| Compound | Space group | Case | Method | Work function [eV] |
|---|---|---|---|---|
| Na3Ag | Pm-3m | (100) facet | ML-RPBE | 2.59 |
| Sr3Ti3O8 | Pmmm | (112) surface | ML-r2SCAN | 2.89 |
| Ir3CuBe4 | Im-3m | (411) surface | ML-r2SCAN | 4.78 |
| YZr2ScAlZn5 | P4/mmm | (113) surface | ML-r2SCAN | 3.78 |
| V6P5Si | Immm | (123) surface | ML-r2SCAN | 4.58 |
| DyScGe | P63/mmc | (10-14) facet | ML-r2SCAN | 3.42 |
| Rh4IrAl5 | P4/mmm | (104) facet | ML-r2SCAN | 4.96 |
| SrAu2Bi | Fm-3m | (100) facet | ML-r2SCAN+rVV10 | 4.19 |